| compound | symmetry | system | method | remark | result |
|---|---|---|---|---|---|
| amorphous Ta54La34Ti12 oxide | - | - | ML-r²SCAN+rVV10 | a learned potential made the glass | formation energy -3.36 eV/atom |
| amorphous BiGeSiSe (atomic ratio Bi:Ge:Si:Se = 34:28:12:26) | - | - | ML-DFT (r2SCAN) | a learned potential made the glass | εs 24.9 |
| Sn9Ga2Al5F | P4/mmm, No. 123 | - | ML-DFT (r2SCAN) | - | estimated band gap Eg 0.00 eV |
| SnInAsO6 | P-31c, No. 163 | - | ML-DFT (r2SCAN) | - | shear modulus 91 GPa |
| C24H40O2 | P-1 | - | ML-r²SCAN+rVV10 | - | effective hole mass 10.4 m₀ |
| Al6ZnOs4Si | P1, No. 1 | neutral Si vacancy defect, μ_Si at the Si-rich limit | ML-DFT (r2SCAN) | - | formation enthalpy 2.82 eV |
| Ta15P3RuW6Au3 | P1, No. 1 | - | ML-r²SCAN+rVV10 | - | plasma frequency ωp 2.31 eV |
| Bi4Se3Te3 | Pmc2_1, No. 26 | Se on the Bi site, growth conditions most conducive to defect formation | ML-r²SCAN+rVV10 with HSE06 band edges | further charges may be stable | formation energy for EF in the middle of the band gap 1.01 eV |
| F2Pd4GaAs3 | P-4m2 | - | ML-DFT (r2SCAN) | - | shear modulus 18.8 GPa |
| TaPd5Si2 | I4/mmm | (001) surface | ML-RPBE | - | RPBE adsorption energy of H -0.18 eV |
| Zr15Mo5P12N18 | Pbam | - | ML-GW (G₀W₀@r²SCAN) | - | estimated band gap Eg 0.40 eV |
| amorphous Ti49Sr33Mg13Hf5 oxide | - | - | ML-r²SCAN with HSE06's shift | a learned potential made the glass; this method failed a lab check | estimated Tauc-plot optical bandgap 4.56 eV |